Surrogate-model predictions

{"formula": "wurtzite GaN", "sg": "P63mc", "case": "Sn on Ga's site next to Y on Ga's site", "xc": "ML-HSE06 hybrid DFT", "binding energy (positive if they attract) (Fermi level at the conduction band's bottom) [eV]": -0.03}